Surrogate-model predictions for possibly hypothetical materials:

formula	symmetry	system	theory	median free path (heat carriers) [nm]
BaSn3Te2S3F16	Cmc21	at 300 K	ML-r2SCAN meta-GGA	6.9
Na3In(BO3)2	P21/c	at 300 K	ML-r2SCAN meta-GGA	12.6
Na3VO3Se	P-3	at 300 K	ML-r2SCAN meta-GGA	9.7
Ca6TeSe5	C2/m	at 300 K	ML-r²SCAN+rVV10	49
TlRb2Sb	Fm-3m	at 300 K	ML-r²SCAN+rVV10	4.7
MgGeF6	R-3	at 300 K	ML-r2SCAN meta-GGA	22.6
KSb(IO4)2	R-3	at 300 K	ML-r2SCAN meta-GGA	8.3
Y3VP4S5O12	Pnma	at 300 K	ML-r2SCAN meta-GGA	26.2
LiVIrGa	F-43m	at 300 K	ML-r2SCAN meta-GGA	52
CaNiO3	R-3c	at 300 K	ML-r²SCAN+U	4.3
TiTa2O6	C2/m	at 300 K	ML-r²SCAN+U	34.7
Ba3Bi2O5Se	P4/mmm	at 300 K	ML-r2SCAN meta-GGA	4.0
Sr3InAs3	Pnma	at 300 K	ML-r2SCAN meta-GGA	20.8
KSnSb	P63mc	at 300 K	ML-r²SCAN+rVV10	27.1
BaGeF6	R-3	at 300 K	ML-r2SCAN meta-GGA	9.0
CeTi7O16	P-1	at 300 K	ML-r2SCAN meta-GGA	8.8
LiMg2RhF8	Pmmn	at 300 K	ML-r2SCAN meta-GGA	20.1
Ba2TiZn6Pt3O17	P1	at 300 K	ML-r2SCAN meta-GGA	29.5
Fr2RbBP2	C2/m	at 300 K	ML-r²SCAN+rVV10	9.1
Y3Si4WN9	P6322	at 300 K	ML-r2SCAN meta-GGA	63
Ba3Al2O6	I4/mmm	at 300 K	ML-r2SCAN meta-GGA	24.6
Ba2Bi2O5	Ima2	at 300 K	ML-r2SCAN meta-GGA	10.5
ZnPtTeO6	P42nm	at 300 K	ML-r2SCAN meta-GGA	70
Cs2K2TeO5	P42/mnm	at 300 K	ML-r2SCAN meta-GGA	8.7